Estimated by a model fitted to DFT

At the ML-HSE06 level, Be on Al's site next to Ca on Al's site in alpha-Al2O3 (R-3c) shows a pair binding energy (> 0 is attractive) for Fermi level at the conduction band minimum of -0.29 eV.

According to surrogate HSE06, Na substituting for Si neighboring Zn substituting for Si in beta-Si3N4 (P63/m) has a pair binding energy (> 0 is attractive) for Na_Si⁰ + Zn_Si⁰ -> (Na_Si-Zn_Si)⁰ of 1.49 eV.

At the estimated HSE06 level, La on Ga's site next to interstitial C in β-Ga2O3 (C2/m) shows a pair binding energy (> 0 is attractive) for La_Ga⁰ + C_i²⁺ -> (La_Ga-C_i)²⁺ of 0.12 eV.

At the ML-estimated HSE06 level, Re on Hf's site next to interstitial Mn in HfZrO4 (Pc) (an ordered alloy) shows a pair binding energy (> 0 is attractive) for Re_Hf³⁺ + Mn_i³⁺ -> (Re_Hf-Mn_i)⁶⁺ of -0.72 eV.

At the ML-predicted HSE06 level, F substituting for O neighboring I substituting for O in m-HfO2 shows a pair binding energy (> 0 is attractive) for neutral defects of 1.46 eV.

At the ML-estimated HSE06 level, Be substituting for Ge neighboring Ru substituting for Ge in zincblende SiGe (F-43m) (an ordered alloy) shows a pair binding energy (> 0 is attractive) for neutral defects of 2.21 eV.

At the ML-predicted HSE06 level, interstitial Fe next to interstitial Fe in diamond cubic Si (Fd-3m) shows a pair binding energy (> 0 is attractive) for Fe_i⁰ + Fe_i⁰ -> (Fe_i-Fe_i)⁰ of 0.35 eV.

At the ML-estimated HSE06 level, W on Ge's site next to a vacancy of Ge in α-quartz GeO2 (P3121) shows a pair binding energy (> 0 is attractive) for W_Ge⁺ + V_Ge²⁻ -> (W_Ge-V_Ge)⁻ of 3.41 eV.

According to surrogate HSE06, S substituting for N neighboring H in an interstitial position in orthorhombic Si2N2O (Cmc21) has a pair binding energy (> 0 is attractive) for Fermi level in the middle of the gap of 0.72 eV.

At the ML-estimated HSE06 level, Sr on Ga's site next to interstitial vanadium (V, which isn't a vacancy) in wurtzite GaN (P63mc) shows a pair binding energy (> 0 is attractive) for Fermi level at the conduction band minimum of 0.62 eV.

According to surrogate HSE06, Cl at a substitutional site neighboring Cl in an interstitial position in cubic C (Fd-3m) has a pair binding energy (> 0 is attractive) for Fermi level at the conduction band minimum of 3.18 eV.

According to ML-estimated HSE06, Ba substituting for Zr neighboring Ti substituting for Zr in monoclinic ZrO2 has a pair binding energy (> 0 is attractive) for Ba_Zr²⁻ + Ti_Zr⁻ -> (Ba_Zr-Ti_Zr)³⁻ of 0 eV.

At the estimated HSE06 level, Cl on Te's site next to interstitial vanadium (V, which isn't a vacancy) in ZnTe (F-43m) shows a pair binding energy (> 0 is attractive) for neutral defects of 1.56 eV.

At the estimated HSE06 level, Al substituting for Si neighboring N substituting for O in α-quartz SiO2 shows a pair binding energy (> 0 is attractive) for neutral defects of 1.55 eV.

At the estimated HSE06 level, In on Al's site next to interstitial Ni in wurtzite AlN (P63mc) shows a pair binding energy (> 0 is attractive) for In_Al⁰ + Ni_i⁰ -> (In_Al-Ni_i)⁰ of 0.15 eV.

According to estimated HSE06, a vacancy of O next to interstitial F in wurtzite ZnO (P63mc) has a pair binding energy (> 0 is attractive) for Fermi level at the conduction band minimum of 0.65 eV.

At the ML-HSE06 level, Ta substituting for Sr neighboring a Sr vacancy in tetragonal TiSrO3 shows a pair binding energy (> 0 is attractive) for Ta_Sr²⁺ + V_Sr²⁻ -> (Ta_Sr-V_Sr)⁰ of 0.24 eV.

According to ML-predicted HSE06, Cl on O's site next to Sn on La's site in rhombohedral LaAlO3 (R-3c) has a pair binding energy (> 0 is attractive) for Cl_O⁺ + Sn_La⁺ -> (Cl_O-Sn_La)²⁺ of 0.38 eV.

At the ML-HSE06 level, Cr in an interstitial position neighboring Cr in an interstitial position in 4H-SiC shows a pair binding energy (> 0 is attractive) for neutral defects of 1.69 eV.

According to ML-predicted HSE06, Zn substituting for Ga neighboring Zn substituting for Ga in zincblende GaP has a pair binding energy (> 0 is attractive) for neutral defects of 0.04 eV.

At the estimated HSE06 level, Ag substituting for B neighboring Be in an interstitial position in hexagonal BN shows a pair binding energy (> 0 is attractive) for Ag_B⁻ + Be_i²⁺ -> (Ag_B-Be_i)⁺ of 4.3 eV.

At the surrogate HSE06 level, Sc substituting for Ga neighboring a Zn vacancy in monoclinic ZnGaInO4 (P2/m) (an ordered alloy) shows a pair binding energy (> 0 is attractive) for Fermi level at the conduction band minimum of 0.11 eV.

At the surrogate HSE06 level, Be substituting for Hf neighboring a Hf vacancy in zircon-type HfSiO4 shows a pair binding energy (> 0 is attractive) for Fermi level at the conduction band minimum of -1.78 eV.

According to estimated HSE06, B substituting for Cd neighboring P substituting for Te in zincblende CdTe (F-43m) has a pair binding energy (> 0 is attractive) for neutral defects of 1.89 eV.